Approximate values from a learned model (not calculations):

ML-r²SCAN run on a-S31Si30Te31Zr8 (remark: a learned potential made the glass) finished: static dielectric constant = 8.8